Estimates, from a fitted model

Columns: ML-estimated band gap [eV]; ML-estimated enthalpy of formation [eV/atom]
Na2Ge2Te5 1.01 -0.43
BaCu3O6 0.97 -1.17
SrMnH9 2.68 -0.16
trigonal SnSe0.7S1.3 (P-3m1, No. 164) 1.74 -0.50
BaLa2GeS6 2.70 -1.92
orthorhombic Ca5Hf2As6 (Pbam, No. 55) 0.61 -1.27
Lu10Se19 0.80 -1.68
Rb2Fe2Se3O12 2.39 -1.33
Cs2PdAs2Se6 1.29 -0.60
Eu2S3O12 3.35 -2.24
Na3Mg2CdAs3 1.00 -0.65
P-43m TaRb3Se4 2.71 -1.28
InTl1.75Sb5.75Cd0.02Se10.98 1.05 -0.31
BaLi2Te2 2.80 -1.51
Ag9K3O9W 2.27 -0.91
cubic Al0.102B0.018Ga0.38In0.5P (F-43m, No. 216) 1.98 -0.42